Surrogate-model predictions

Q: What does surrogate r²SCAN+rVV10 give for Fm-3m PrH2(110) on Ia-3 Gd2O3(110) (remark: this method failed a lab check: work of separation)?
A: The work of separation is 1.86 J/m².

Q: What does surrogate r²SCAN+rVV10 give for a RuP2(001)/Ag2SeO4(001) junction?
A: The work of separation is 1.73 J/m².

Task: estimate the surrogate r²SCAN+rVV10 result for a Ni3C(01-12)/RuP2(010) junction (remark: this method failed a lab check: work of separation).
Answer: work of separation 3.45 J/m²

Task: estimate the surrogate r²SCAN+rVV10 result for an YPd3(111)/LaGaO3(110) junction (remark: this method failed a lab check: work of separation).
Answer: work of separation 1.68 J/m²

Task: estimate the surrogate r²SCAN+rVV10 result for P63/mmc Pt2B(0001) on Fd-3m Si(111) (remark: this method failed a lab check: work of separation).
Answer: work of separation 3.52 J/m²

Q: What does surrogate r²SCAN+rVV10 give for Pm-3m ScPd3(110) on F-43m GaAs(110) (remark: this method failed a lab check: work of separation)?
A: The work of separation is 2.22 J/m².

Task: estimate the surrogate r²SCAN+rVV10 result for a Ti2GaN(0001)/RbLuSe2(0001) junction (remark: this method failed a lab check: work of separation).
Answer: work of separation 0.33 J/m²

Q: What does surrogate r²SCAN+rVV10 give for a BaO(100)/Cu2CdGeTe4(103) junction?
A: The work of separation is 0.45 J/m².